# Estimates from a network trained on simulations for materials that may not exist (not first-principles results)

We ran ML-r2SCAN+rVV10 with HSE06 band edges on the NaHoS2(0001)/Ba3Nb2O8(01-12) heterojunction (remark: 4f levels left out) and found that its valence band discontinuity ΔE_v (positive if higher in NaHoS2) is 2.60 eV. When Sr7Sm14Rh9 [P6_3mc, No. 186] is calculated with ML-PBEsol, the E_f is -0.43 eV atom⁻¹.